Machine-learning estimates, not calculations

monoclinic HfO2 (P21/c), B on Hf's site next to S on O's site / ML-predicted HSE06 (remark: shallow levels aren't counted) / E(+5/+3) - E_VBM 1.14 eV